Estimated by a model fitted to DFT

{"formula": "Pnnm CrB4(100) on Fm-3m MgSe(100)", "xc": "surrogate r²SCAN+rVV10", "remark": "this method failed a lab check: work of separation", "work of separation [J/m²]": 2.4}
{"formula": "P63/mmc Cr2AlC(0001) on I4/mmm Li2CN2(101)", "xc": "surrogate r²SCAN+rVV10", "remark": "this method failed a lab check: work of separation", "work of separation [J/m²]": 0.8}